crystal, space group, theory, result
Gd2Ga3B4RuO16, R32, ML-r2SCAN meta-GGA, hole mass 7 m_e
Hg2ZnSnTe2S2, C2, "ML-HSE06 with spin-orbit coupling where it matters, averaged at 300 K, over all directions", mean hole mass in HSE06 0.4 mₑ
Ba14K2Mn7Sn8Te38, P-1, ML-r2SCAN+rVV10, hole mass 4 m_e
C13H11CoNO6, P-1, ML-r2SCAN+rVV10, hole mass 18 m_e
P2RuSi3, P1, ML-r2SCAN meta-GGA, hole mass 0.6 m_e
Bi2Cl9Cs2Rb, P321, ML-r2SCAN+rVV10, hole mass 1.1 m_e
Cl2CsK2ORb, I4mm, ML-r2SCAN+rVV10, hole mass 1.7 m_e
Cr7Lu7O34SiV2, P-1, ML-r2SCAN+U, hole mass 8 m_e